{"compound": "HfB2/Ge(001)", "method": "ML-r²SCAN", "interface energy [J/m²]": 2.09}
{"compound": "HfC on GaP(110)", "method": "ML-r²SCAN", "interface energy [J/m²]": 0.72}
{"compound": "TiNi3/ZnS(001)", "method": "ML-r²SCAN", "interface energy [J/m²]": 1.03}
{"compound": "Sc5Si3 on Si(110), with segregated Mg", "method": "ML-r²SCAN", "interface energy [J/m²]": 0.62}
{"compound": "YZn/Si(001), with Sb segregated at the interface", "method": "ML-r²SCAN", "interface energy [J/m²]": -0.30}
{"compound": "Er5Ga3/BeTe(110)", "method": "ML-r²SCAN", "interface energy [J/m²]": -0.92}
{"compound": "MgRh/GaN(10-10)", "method": "ML-r²SCAN", "interface energy [J/m²]": 1.32}
{"compound": "HfSi/H-terminated diamond(001)", "method": "ML-r²SCAN", "interface energy [J/m²]": 2.28}